Properties predicted by machine learning for known or invented materials (not simulated directly):

Ba(BF₄)₂ (barium tetrafluoroborate) in No. 34, Vac(F)⁰ defect, fluorine-rich environment
functional: ML-r2SCAN meta-GGA
formation energy: 6.3 eV

Ti₃Zn₃As in No. 227, pair of Ti_Zn and Zn_Ti antisite defects, charge: 0
functional: ML-r2SCAN meta-GGA
formation energy of a pair of neighbouring anti-site defects: 2.0 eV

Cs₂Gd₂Y₂Te₂S₉(13̄1) surface in No. 1, from the bulk band edges
functional: ML-HSE06 hybrid DFT
ionization potential (IP): 4.9 eV

Ti₃NbN₄ in No. 221
functional: ML-r2SCAN meta-GGA
average linear thermal expansion coefficient at 300 K: 8 ppm/°C